These calculated values have been blurred a little, so none is exact.

In the approximate r2SCAN description of Na as an interstitial at the interface of Ge on Si(111) (1.95×10¹⁴ per cm²), the partitioning energy (bulk Ge minus bulk Si) is about -0.13 eV.
The impurity energy in bulk Si$_{0.75}$Ge$_{0.25}$ relative to bulk silicon that approximate HSE06 assigns to Ga in place of Ge or Si at the interface of Si0.75Ge0.25 on Si(110) (1.19×10¹⁴ per cm²) (remark: the alloy is an ordered stand-in) is about -0.03 eV.
With exchange and correlation described by approximate r2SCAN, the impurity energy in bulk Si$_{0.75}$Ge$_{0.25}$ relative to bulk silicon for Cl as an interstitial at the interface of Si0.75Ge0.25 on Si(110) (1.19×10¹⁴ per cm²) (remark: the alloy is an ordered stand-in) is about 0.00 eV.
The approximate r2SCAN result for the impurity energy in bulk Si$_{0.5}$Ge$_{0.5}$ relative to bulk germanium of Ga substituting for Ge or Si at the interface between Si$_{0.5}$Ge$_{0.5}$ and the Ge(001) substrate (1.55×10¹⁴ per cm²) (remark: the alloy is an ordered stand-in) is 0.12 eV.
The approximate r2SCAN number for the partition energy in Al$_{0.5}$Ga$_{0.5}$As relative to GaAs of Mg substituting for Al or Ga at the Al$_{0.5}$Ga$_{0.5}$As/GaAs(001) interface (1.56×10¹⁴ per cm²) is about 0.00 eV.
The table lists the approximate r2SCAN partition energy ΔE (in Ge − in Si$_{0.25}$Ge$_{0.75}$) for S in place of Ge or Si at the interface of Ge on Si0.25Ge0.75(001) (1.59×10¹⁴ per cm²) (remark: the alloy is an ordered stand-in) as about 0.36 eV.
Note that the approximate r2SCAN partition energy in In$_{0.25}$Ga$_{0.75}$As relative to GaAs for In$_{0.25}$Ga$_{0.75}$As on GaAs(001) with H incorporated interstitially at the interface (1.56×10¹⁴ per cm²) is about -0.22 eV.
We consider Be substituting for Al or Ga at the AlN/GaN(0001) interface (2.85×10¹⁴ per cm²), for which the approximate HSE06 partition energy in AlN relative to GaN is 0.0 eV.
For Al in place of Ge or Si at the interface of Si0.75Ge0.25 on Si(001) (1.69×10¹⁴ per cm²) (remark: the alloy is an ordered stand-in), the approximate HSE06 impurity energy in bulk Si$_{0.75}$Ge$_{0.25}$ relative to bulk silicon is -0.42 eV.
